# Surrogate-model predictions for real and hypothetical materials (not calculations)

ML-r2SCAN with HSE06 band edges run on LiIn5S8 in F-43m, cubic, calcium-on-indium substitution, in the growth environment that most promotes this defect (remark: further charges may be stable) finished: defect formation energy with EF halfway between the VBM and CBM = 1.20 eV
ML-DFT (r2SCAN) run on Y2RhIn8 in P4/mmm finished: predicted energy band gap = 0.00 eV
ML-HSE06+SOC run on GaAs1−xPx (x = 0.1875)/In0.4375Al0.1875Ga0.375As0.375P0.625 heterostructure, (001) orientation, at the in-plane lattice constant of InP (remark: this method failed a lab check) finished: VBO (GaAs0.8125P0.1875 relative to In0.4375Al0.1875Ga0.375As0.375P0.625) = 0.37 eV
ML-DFT (r2SCAN) run on (100) MgAl2O4 surface in Fd-3m, cubic finished: surface energy per unit area = 1.67 J/m2
ML-r2SCAN+rVV10 run on SrPdZrTe3 in I4/mmm, tetragonal finished: predicted energy band gap = 0.00 eV
ML-DFT (r2SCAN) run on Hf in Cu at 750 K finished: free energy of grain boundary segregation = -0.83 eV
ML-DFT (r2SCAN) run on (100) Ta2MoSi surface in P4_2/nbc, tetragonal finished: surface energy per unit area = 2.91 J/m2
ML-DD-RSH-CAM run on AgCuAl2S4 in I-42m, tetragonal, carbon-on-sulfur substitution (remark: further charges may be stable) finished: ε(0/−1) − Ev = 1.68 eV
ML-r2SCAN+rVV10 with HSE06 band edges run on hexagonal GaN(11-20)/orthorhombic PdP2O6(210) heterojunction finished: VBO (GaN relative to PdP2O6) = 0.52 eV
ML-r2SCAN+rVV10 run on KLuMgTe3 in Cmcm, orthorhombic finished: isotopically pure average lattice thermal conductivity at 300 K (r2SCAN, BTE) = 1.15 W/mK
ML-hybrid DFT (HSE06) run on Zn2CdSe3 in Cmc2_1, orthorhombic, native cadmium interstitial (remark: further charges may be stable) finished: ε(0/−1) − Ev = 2.38 eV
ML-DFT-PBEsol run on (0001) Cr4Si3 surface in R-3, rhombohedral finished: work function Φ = 4.32 eV
ML-r2SCAN+rVV10 run on Fm-3m Ir2P(100) on C2/m CuAl(10-1) (remark: this method failed a lab check) finished: work of separation (WoS) = 5.28 J/m2
ML-r2SCAN with HSE06 band edges run on Sc3In in contact with ZnO(000-1) (remark: this method failed a lab check) finished: Ec − EF at the interface = -0.16 eV
ML-DFT (r2SCAN) run on CaAl2O(BO3)2 in R-3c, rhombohedral finished: electronic dielectric constant = 2.37
ML-DFT (r2SCAN) run on KCrFe2Ge2Se8 in P4, tetragonal finished: compression modulus = 25.5 GPa
ML-DFT (r2SCAN) run on SrCu2Ge in Pmmn finished: unscreened plasma frequency = 3.58 eV
ML-DFT (r2SCAN) run on NaCu(CO3)F in Pmc2_1, orthorhombic finished: E_form = -1.68 eV per atom
ML-r2SCAN+rVV10 run on (112) CaSnSe2 surface in P4/nmm, tetragonal finished: surface energy per unit area = 0.48 J/m2
ML-hybrid DFT (HSE06) run on SbSeCl in Pnma finished: predicted energy band gap = 2.13 eV
ML-r2SCAN+rVV10 run on ordered K0.5Na0.5GaSb4 in Pmn2_1, orthorhombic finished: shear modulus G = 15.2 GPa
ML-DFT (r2SCAN) run on Ta2NbC3 in Immm, orthorhombic finished: predicted energy band gap = 0.00 eV
ML-r2SCAN+rVV10 run on Ta(110)/Ca-ended CaSnO3(010) (remark: this method failed a lab check) finished: interfacial cleavage energy = 1.66 J/m2
ML-DFT (r2SCAN) run on a-SiO2/a-HfO2 interface with Yb–Ca oxide interlayer (cation ratio 75:25) (remark: a learned potential made the glass; this method failed a lab check; the HfO2 is largely crystalline) finished: threshold voltage shift ΔVth = -0.439 V
ML-DFT (r2SCAN) run on (0001) Mg2AuAl3 surface in P6_3/mmc, hexagonal finished: surface energy per unit area = 0.93 J/m2
ML-r2SCAN+U run on Pb3Cr2O8 in C2/c finished: compression modulus = 40.9 GPa
ML-r2SCAN with HSE06 band edges run on TiAl2 on H-terminated diamond(001) (remark: this method failed a lab check) finished: Ec − EF at the interface = 4.91 eV
ML-r2SCAN+rVV10 with HSE06 band edges run on Ca3AsCl3 in Pm-3m, cubic, sulfur-on-chlorine substitution, in the growth environment that most promotes this defect (remark: further charges may be stable) finished: defect formation energy with EF halfway between the VBM and CBM = 0.51 eV
ML-r2SCAN+rVV10 run on B17H16S in P2_1, monoclinic finished: effective mass of electrons = 5.8 mₑ
ML-r2SCAN+rVV10 run on GaPtSb in P3m1, trigonal finished: E_form = -0.42 eV per atom
ML-DFT (r2SCAN) run on RbZnF3 in Pm-3m, cubic, at a temperature of 300 K finished: isotopically pure lattice thermal conductivity = 3.6 W/mK
ML-r2SCAN+rVV10 run on CsSnSbTe3 in P2_1/m, monoclinic finished: predicted energy band gap = 0.79 eV